Properties predicted by machine learning for real and hypothetical materials.

Formula  Space group  Method  Plasma frequency [eV]
monoclinic Y₃PdAg  #12  ML-DFT (r2SCAN)  2.32
hexagonal Zr₃Ti₂Ni₃  #193  ML-DFT (r2SCAN)  2.35
LaZrCu2  P4/mmm  ML-DFT (r2SCAN)  4.16
orthorhombic Sr₄CaBiRh₂O₉  #36  ML-DFT (r2SCAN)  1.26